A machine-learned model estimated all of the following values to approximate the stated functional; they are not calculations or measurements. Some random noise has been added.

The table lists the estimated r2SCAN energy of segregation (dopant at the optimal interface site minus dopant in the semiconductor) for Bi on a host lattice site at the Si(001) face beneath a layer of Sc5Sn3 (remark: an idealized interface) as -1.3 eV.
In the case of the Sc_i defect at the interface that Ge(001) forms with YGa6 (remark: an idealized interface), the bulk-to-interface transfer energy (dopant energy at the best interface site minus that in the semiconductor) from estimated r2SCAN is -1.6 eV.
The estimated r2SCAN functional places the bulk-to-interface segregation energy for C on a host lattice site at the plane of contact between YH2 and Si(001) (remark: an idealized interface) at -0.48 eV.
Method: estimated r2SCAN; property: energy of segregation (dopant at the optimal interface site minus dopant in the semiconductor); structure: an interface between Re and Si(110) containing a single C atom replacing Si (remark: an idealized interface); value: -0.1 eV.
Result for an interface between Ti3Pt5 and Si(110) containing an extra Zr atom between lattice sites (remark: an idealized interface), estimated r2SCAN level, segregation energy (best interface site versus semiconductor bulk, negative values favour pile-up): -2.74 eV.
In this work, the segregation energy for interstitial C in the interfacial region of PdGe (MnP type)/Si(001) (remark: an idealized interface) at the estimated r2SCAN level is -1.3 eV.
For the bulk-to-interface transfer energy (dopant energy at the best interface site minus that in the semiconductor) of an extra Li atom between lattice sites placed at the ZrGe2-on-SiGe(110) interface (remark: an idealized interface), estimated r2SCAN yields -0.56 eV.
Turning to an interstitial Cl atom placed at the VSi2 (CrSi2 type)-on-Ge(110) interface (remark: an idealized interface), the estimated r2SCAN segregation energy (final minus initial energy as the dopant leaves the semiconductor interior for the best interface site) amounts to -3.0 eV.
Here the segregation energy per dopant atom for substitutional Mg on the Si site at the boundary between SiGe(110) and a film of NbSi2 (CrSi2 type) (remark: an idealized interface) is given by estimated r2SCAN as -2.2 eV.
For the amorphous Zr0.6Tm0.4O1.54N0.17/Si(001) interface with the Se-on-Si substitution (remark: an idealized interface; a learned potential made the glass), estimated r2SCAN gives the interface segregation energy (lowest-energy interface site minus semiconductor bulk site) as -2.74 eV.
If estimated r2SCAN is used for a substitutional P atom at the plane of contact between Ag and Ge(111) (remark: an idealized interface), the resulting segregation energy is about -1.1 eV.
With exchange and correlation described by estimated r2SCAN, the dopant segregation energy (best interface site relative to the semiconductor interior, negative if the interface is preferred) for Te at a site normally held by Ge at the interface that Ge(110) forms with W (remark: an idealized interface) is -2.3 eV.
The estimated r2SCAN prediction for the dopant segregation energy (positive if the dopant prefers the semiconductor interior to every interface site) of substitutional Se at the interface of NiSi on SiGe(001) (remark: an idealized interface) is -1.87 eV.
This section concerns substitutional B in the interfacial region of HfNi2Si2/Si(001) (remark: an idealized interface), whose bulk-to-interface segregation energy in estimated r2SCAN is -0.6 eV.
The dopant segregation energy (best interface site relative to the semiconductor interior, negative if the interface is preferred) that estimated r2SCAN assigns to the Pt_i defect at the boundary between Si(001) and a film of amorphous ErLaO3 (remark: an idealized interface; a learned potential made the glass) is -0.77 eV.
Based on estimated r2SCAN, the segregation energy per dopant atom for an interstitial S atom where NiSi meets SiGe(001) (remark: an idealized interface) is estimated at -3.3 eV.
